Predictions of a model fitted to DFT (not first-principles results):

Ba7ZnNb16O48 [Pm], (001) surface; ML-r2SCAN; surface energy γ 0.8 J m⁻²
Ta4FeRu3 [I4/mmm]; ML-r2SCAN; intraband plasma frequency 3.7 eV